Estimates from a network trained on simulations for known or invented materials:

ML-r²SCAN run on Ag5Mn7 (space group C2/m, No. 12) finished: imaginary part of the dielectric constant due to interband transitions at 2 eV = 16.1